## Sc$_4$NiInGa$_2$ (space group R$\bar{3}$m)
ML-r2SCAN results
total DOS at the Fermi energy: 0.513 per eV per atom

## Zr2N2Po (space group Pnma)
ML-r2SCAN+rVV10 shifted to the HSE06 gap results
ideal solar cell efficiency for a 0.5 μm thick absorber with direct absorption only: 15.0 %

## Pd9AsIn2 (space group P4/mmm)
ML-r2SCAN results
characteristic Debye temperature Θ: 264 K

## Sr$_3$CuGaO$_6$ (space group C2/c)
ML-r2SCAN shifted to the HSE06 gap results
direct-transition absorption onset at α = 10 × 10⁴ cm⁻¹: 2.80 eV

## Hf5Zr10Al6Si3 (space group P4/mmm)
ML-r2SCAN results
bulk resistivity × electron mean free path: 22.8 ×10⁻¹⁶ Ω m²

## In$_3$Ga$_3$Si$_8$ (space group Immm)
ML-r2SCAN results
interband contribution to ε$_2$ at 1.25 eV: 46.4

## KSF$_3$ (space group P2/m)
ML-r2SCAN+U results
m$_e$* along c: 3.1 m0

## Zn$_2$SnO$_4$(101) [spinel (111)] deposited on KDyS$_2$(10$\bar{1}$4)
ML-r2SCAN+rVV10 results
shortest nearest-neighbour distance across the interface: 2.16 Å

## AgZn$_5$Al$_4$ (space group C2/m)
ML-r2SCAN results
reflectance at the dip: 77.3 %

## SrCrP$_2$Se$_7$ (space group P2$_1$/c), evaluated at temperature T = 300 K
ML-r2SCAN+U results
median phonon scattering time for heat-carrying modes: 10.4 ps

## BiPTe$_3$ (space group P2$_1$/m)
ML-r2SCAN and r2SCAN+rVV10 results
optical anisotropy Δn: 1.364

## ScRh4Sn6 (space group I-42m)
ML-r2SCAN results
visible light transmittance of a 10 nm film: 21.6 %

## MgZrScZnCu (space group I$\bar{4}$m2)
ML-r2SCAN results
reflectance at the dip: 41.8 %

## VCrPd$_{14}$ (space group P1)
ML-r2SCAN results
interband contribution to ε$_2$ at 3 eV: 12.6

## OCoGa5 (space group P4/mmm)
ML-r2SCAN results
stiffness matrix element C$_{66}$: 42.2 GPa

## Ba$_2$TbRuO$_6$ (space group P2$_1$)
ML-r2SCAN results
bulk modulus (K): 136 GPa